These calculated values have been blurred a little, so none is exact

Task: estimate the approximate DFT (r2SCAN) result for interstitial platinum (Pt_i) diffusion in anatase TiO2 (space group No. 141) (q = +2).
Answer: migration barrier for 3D diffusion 1.53 eV

Task: estimate the approximate hybrid DFT (HSE06) result for a pair made of hafnium-site scandium and hafnium-site lanthanum (Sc_Hf–La_Hf) in ordered Hf0.5Zr0.5O2 (space group No. 7) (an ordered alloy) (remark: the host may rearrange around La_Hf–Sc_Hf(+1); the host may rearrange around La_Hf–Sc_Hf(0)).
Answer: E_c − ε(1+/0) 4.65 eV

Q: What does approximate hybrid DFT (HSE06) give for a pair made of sulfur-site nitrogen and sulfur-site carbon (N_S–C_S) in 2H-WS2?
A: The binding energy of the complex (positive = bound) for C_S⁰ + N_S¹⁻ -> (C_S-N_S)¹⁻ is 0.41 eV.

Q: What does approximate hybrid DFT (HSE06) give for a pair made of hafnium-site zirconium and hafnium-site aluminum (Zr_Hf–Al_Hf) in monoclinic HfO2 (remark: the host may rearrange around Al_Hf–Zr_Hf(+1))?
A: The E_c − ε(1+/0) is 4.95 eV.

Q: What does approximate hybrid DFT (HSE06) give for Sc on Zr's site next to Ti on Zr's site in monoclinic ZrO2 (space group P21/c)?
A: The binding energy of the complex (positive = bound) for Sc_Zr¹⁻ + Ti_Zr¹⁻ -> (Sc_Zr-Ti_Zr)²⁻ is -0.1 eV.

Q: What does approximate hybrid DFT (HSE06) give for a pair made of hydrogen in an interstitial position and a silicon vacancy (H_i–V_Si) in HfSiO4 (space group No. 141) (remark: the host may rearrange around v_Si–H_i(+1); the host may rearrange around v_Si–H_i(0))?
A: The ε(1+/0) − E_v is 2.12 eV.

Q: What does approximate hybrid DFT (HSE06) give for a pair made of zinc-site silicon and zinc-site copper (Si_Zn–Cu_Zn) in wurtzite ZnO?
A: The binding energy of the complex (positive = bound) for Cu_Zn⁰ + Si_Zn²⁺ -> (Cu_Zn-Si_Zn)²⁺ is 0.27 eV.

Task: estimate the approximate hybrid DFT (HSE06) result for a pair made of an indium vacancy and oxygen-site nitrogen (V_In–N_O) in indium gallium zinc oxide InGaZnO4 (space group No. 10) (an ordered alloy) (remark: N_O–v_In(+4) may not be converged; N_O–v_In(+2) may not be converged).
Answer: ε(4+/2+) − E_v 1.5 eV

Task: estimate the approximate hybrid DFT (HSE06) result for a pair made of the nitrogen self-interstitial and gallium-site iron (N_i–Fe_Ga) in hexagonal GaN.
Answer: binding energy of the complex (positive = bound) for E_F at the VBM 0.56 eV

Q: What does approximate hybrid DFT (HSE06) give for C on As's site next to interstitial H in CuAu-I ordered InGaAs2 (space group P-4m2) (an ordered alloy)?
A: The binding energy of the complex (positive = bound) for E_F at midgap is 1.36 eV.

Q: What does approximate hybrid DFT (HSE06) give for a pair made of boron-site magnesium and nitrogen-site carbon (Mg_B–C_N) in h-BN (space group No. 194) (remark: C_N–Mg_B(-1) has rearranged away from the named sites; C_N–Mg_B(-2) has rearranged away from the named sites)?
A: The ε(1−/2−) − E_v is 2.94 eV.

Task: estimate the approximate hybrid DFT (HSE06) result for B on Si's site next to B on Si's site in Si2N2O (space group Cmc21).
Answer: binding energy of the complex (positive = bound) for B_Si¹⁻ + B_Si¹⁻ -> (B_Si-B_Si)²⁻ -0.33 eV

Task: estimate the approximate hybrid DFT (HSE06) result for a pair made of silicon-site titanium and silicon on the nitrogen site (Ti_Si–Si_N) in beta-Si3N4 (space group No. 176).
Answer: binding energy of the complex (positive = bound) for neutral pair from neutral constituents 1.51 eV

Q: What does approximate DFT (r2SCAN) give for S migration by the interstitial mechanism in SiC (space group F-43m) (3C, charge +2)?
A: The migration barrier for 3D diffusion is 2.65 eV.

Q: What does approximate hybrid DFT (HSE06) give for a pair made of a lanthanum vacancy and lanthanum-site hafnium (V_La–Hf_La) in A-type La2O3?
A: The ε(0/2−) − E_v is 1.85 eV.

Task: estimate the approximate hybrid DFT (HSE06) result for a pair made of the oxygen self-interstitial and indium-site zirconium (O_i–Zr_In) in cubic In2O3.
Answer: ε(1+/1−) − E_v 1.92 eV

Q: What does approximate DFT (r2SCAN) give for interstitial sulfur (S_i) diffusion in cuprite Cu2O (space group No. 224) (q = 0, unpaired electrons: 2)?
A: The migration barrier for 3D diffusion is 1.17 eV.

Q: What does approximate hybrid DFT (HSE06) give for a pair made of oxygen-site sulfur and oxygen-site carbon (S_O–C_O) in monoclinic Ga2O3 (remark: C_O–S_O(+6) may not be converged; the host may rearrange around C_O–S_O(+6))?
A: The binding energy of the complex (positive = bound) for C_O⁴⁺ + S_O²⁺ -> (C_O-S_O)⁶⁺ is -1.05 eV.

Task: estimate the approximate hybrid DFT (HSE06) result for a vacancy of O next to a vacancy of O in ZrSiO4 (space group I41/amd).
Answer: binding energy of the complex (positive = bound) for V_O⁰ + V_O¹⁺ -> (V_O-V_O)¹⁺ 1.02 eV

Task: estimate the approximate DFT (r2SCAN) result for migration of the In_Nb–V_Nb pair in bcc Nb (space group No. 229).
Answer: migration barrier for 3D diffusion 0.81 eV

Q: What does approximate hybrid DFT (HSE06) give for a pair made of aluminum-site magnesium and aluminum-site boron (Mg_Al–B_Al) in wurtzite AlN (space group No. 186)?
A: The ε(1+/0) − E_v is -0.4 eV.

Q: What does approximate hybrid DFT (HSE06) give for a pair made of the silicon self-interstitial and substitutional gallium (Si_i–Ga_Si) in diamond cubic Si (remark: Ga_Si–Si_i(+1) has rearranged away from the named sites)?
A: The binding energy of the complex (positive = bound) for E_F at midgap is 1.69 eV.

Q: What does approximate hybrid DFT (HSE06) give for a pair made of gallium-site copper and gallium-site beryllium (Cu_Ga–Be_Ga) in cubic GaAs?
A: The binding energy of the complex (positive = bound) for neutral pair from neutral constituents is 0.45 eV.

Q: What does approximate hybrid DFT (HSE06) give for Al on Y's site next to a vacancy of O in cubic Y2O3 (space group Ia-3)?
A: The ε(2+/1+) − E_v is 3.39 eV.